Machine-learning estimates for possibly hypothetical materials.

With ML-hybrid DFT (HSE06), we obtain for orthorhombic NdCrO3 in No. 62 a high-frequency dielectric constant of 4.8.